Calculated results with some random noise added

With approximate HSE06, we obtain for the S-on-As substitution paired with As on the Ga sublattice at nearest-neighbour distance in zinc-blende GaAs in F-43m a neutral complex dissociation energy of 0.97 eV.

Calculations on the Ca_Al-V_O complex in α-Al2O3 with approximate HSE06 yield a fixed-charge binding energy for Ca_Al(-1) + v_O(+2) → Ca_Al–v_O(+1) of 1.96 eV.

With approximate HSE06, we obtain for La on Hf's site next to Y on Hf's site in monoclinic HfO2 (remark: the host may rearrange around La_Hf–Y_Hf(0)) a binding energy (positive if they attract) (La_Hf(0) + Y_Hf(0) → La_Hf–Y_Hf(0)) of 1.07 eV.

Calculations on O occupying one C site and S at a site normally held by C on neighbouring sites in 4H-SiC with approximate HSE06 yield an energy lowering upon pairing, O_C(0) + S_C(+1) → O_C–S_C(+1) of 0.71 eV.

Calculations on substitutional B on the Al sublattice next to C on the N site in wurtzite AlN with approximate HSE06 (remark: B_Al–C_N(+5) has rearranged away from the named sites; B_Al–C_N(+5) may not be converged; C_N(+5) may not be converged) yield a binding energy (positive if they attract) (Fermi level at the valence band's top) of 2.74 eV.

With approximate HSE06, we obtain for a nearest-neighbor pair of the O vacancy and a Sn_Ga substitution in beta-Ga2O3 in C2/m (remark: Sn_Ga–v_O(+3) has rearranged away from the named sites) a binding energy (positive if they attract) (Sn_Ga(+1) + v_O(+2) → Sn_Ga–v_O(+3)) of -0.63 eV.

Calculations on an empty Cd lattice site immediately neighbouring Ag at a site normally held by Cd in zinc-blende CdTe in F-43m with approximate HSE06 (remark: Ag_Cd–v_Cd can rearrange into a lower defect) yield a neutral binding energy of 0.18 eV.

With approximate HSE06, we obtain for the nearest-neighbour pair of the Ga_Si substitutional defect and Ge substituting for Si in low quartz (SiO2) a binding energy of the -1 complex of 0.2 eV.

With approximate HSE06, we obtain for the As vacancy and the Si-on-In substitution on neighbouring sites in CuAu-I ordered InGaAs2 in P-4m2 (an ordered alloy) a stabilization energy of the pair in Si_In(+1) + v_As(+1) → Si_In–v_As(+2) of -0.6 eV.

Calculations on Nb substituting for Ti directly beside substitutional F on the O site in rutile TiO2 with approximate HSE06 (remark: sensitive to the host's soft mode) yield a charge-conserving binding energy for F_O(0) + Nb_Ti(+1) → F_O–Nb_Ti(+1) of 0.21 eV.

With approximate HSE06, we obtain for the B_Ga-Ca_Ga pair in wurtzite GaN a binding energy when E_F lies at mid-gap of 0.45 eV.

With approximate HSE06, we obtain for a Ti atom occupying a Mo site beside P replacing a S atom in bulk 2H-MoS2 a fixed-charge binding energy for P_S(-1) + Ti_Mo(-1) → P_S–Ti_Mo(-2) of -0.26 eV.

With approximate HSE06, we obtain for hafnium replacing a silicon atom paired with hafnium in place of one silicon atom in β-Si3N4 a neutral-state association energy of 0.08 eV.

Calculations on the O interstitial paired with H at an interstitial site at nearest-neighbour distance in hexagonal La2O3 with approximate HSE06 yield a binding energy, neutral complex from neutral partners of 2.97 eV.

Calculations on the Sr vacancy beside a Na atom occupying a Sr site in antiferrodistortive SrTiO3 with approximate HSE06 (remark: sensitive to the host's soft mode; the perfect host can distort, which the reference lacks; the host may rearrange around Na_Sr–v_Sr(0); the host may rearrange around v_Sr(0)) yield a binding energy at E_F = the host's own trapped hole's level of 0.51 eV.

With approximate HSE06, we obtain for a F atom occupying an O site next to a H atom at an interstitial site in bixbyite Sc2O3 a binding energy for E_F pinned at the conduction band's bottom of -0.41 eV.

Calculations on a vacancy on the N sublattice and Al substituting for B side by side in bulk hexagonal BN with approximate HSE06 yield a stabilization energy of the pair in Al_B(0) + v_N(0) → Al_B–v_N(0) of 2.82 eV.

With approximate HSE06, we obtain for an Al_Si substitution paired with interstitial F in diamond cubic Si in Fd-3m a E_B (neutral) of 3.14 eV.

With approximate HSE06, we obtain for a nearest-neighbor pair of zirconium in place of one indium atom and substitutional zinc on the indium sublattice in bixbyite In2O3 in Ia-3 a neutral binding energy of 2.34 eV.

Calculations on a complex of substitutional O on the As sublattice and Si replacing an Al atom in zinc-blende AlAs in F-43m with approximate HSE06 yield a binding energy of the neutral pair of 1.95 eV.

Calculations on the W_In-O_i complex in InGaZnO4 in P2/m (an ordered alloy) with approximate HSE06 (remark: W_In(+3) may not be converged) yield a complex binding energy, W_In(+3) + O_i(0) → W_In–O_i(+3) of -0.05 eV.

Calculations on the Be_Ga-Te_Sb pair in zinc-blende GaSb with approximate HSE06 yield a Fermi-level-dependent binding energy at the conduction band's bottom of 0.24 eV.

Calculations on Ge on Y's site next to N on O's site in cubic Y2O3 in Ia-3 with approximate HSE06 yield a neutral-state association energy of 3.1 eV.

With approximate HSE06, we obtain for Si on Hf's site next to W on Hf's site in HfZrO4 in Pc (an ordered alloy) a binding energy (positive if they attract) (Si_Hf(0) + W_Hf(+2) → Si_Hf–W_Hf(+2)) of 0.78 eV.